Machine-learning estimates, not calculations

Within surrogate HSE06, a W-on-In substitution neighboring the Fe interstitial in bixbyite In₂O₃ is found to have a binding energy (positive if they attract) (W_In(+3) + Fe_i(0) → W_In–Fe_i(+3)) of 0.09 eV.